Estimates for ideal, clean interfaces

{"formula": "NiBr2(0001) covered by NdHg(111)", "xc": "estimated r²SCAN+rVV10", "remark": "this method failed a lab check: work of separation", "work of separation [J m-2]": 0.91}
{"formula": "MoC(11-20) covered by Pb(100)", "xc": "estimated r²SCAN+rVV10", "work of separation [J m-2]": 1.9}
{"formula": "W2B(001) covered by tetragonal YSi2(001)", "xc": "estimated r²SCAN+rVV10", "work of separation [J m-2]": 5.51}
{"formula": "Ba3SiO5(110) covered by Ag(111)", "xc": "estimated r²SCAN+rVV10", "remark": "this method failed a lab check: work of separation", "work of separation [J m-2]": 0.81}